Every entry in this file is a machine-learned estimate of what the listed functional would return, not a calculated or measured result. Some random noise has been added.

The estimated HSE06 value of the binding energy (positive if they attract) (between neutral defects) for Li on Hf's site next to interstitial H in HfO2 (Pca21) is 5.1 eV.
The estimated HSE06 value of the E_bind for neutral defects (positive if bound) for a Sc interstitial defect next to a Pd substitutional on Sr in tetragonal TiSrO3 is 4.3 eV.
The estimated HSE06 data give the pairing energy (isolated defects minus complex) for neutral defects for a pair made of a Te-for-O substitution and an Ag interstitial defect in hexagonal lanthanum sesquioxide (P3̄m1, trigonal) as 0.15 eV.
In the estimated HSE06 description of a Ca–B defect pair (Ca_Si–B_i) in zinc-blende Si0.5Ge0.5 (ordered alloy structure), the association energy (neutral defects, isolated defects minus complex) is 3.5 eV.
The predicted solute segregation energy (energy with the dopant at its preferred interface site less that with it in the semiconductor) for the NbCo2Ga (relaxed from COD 1524143)/Si (001) interface with the Na_i defect (remark: an idealized interface), using estimated r²SCAN, is -2.4 eV.
Density functional theory with estimated HSE06 puts the complex binding energy for neutral defects (positive = bound) for the aluminum interstitial neighboring a substitutional lanthanum impurity at the germanium site in zinc-blende GeSi (F-43m, an ordered alloy) at about 3.0 eV.
The binding energy (positive if they attract) (between neutral defects) that estimated HSE06 assigns to the O–Hf complex (Oᵢ–Hf_Si) in zinc-blende Si₀.₅Ge₀.₅ (chemically ordered alloy) is 1.7 eV.
Estimated HSE06 | the Br-H pair (BrN–HN) in BN (F4̄3m) | binding energy (positive if they attract) (between neutral defects) | 3.5 eV
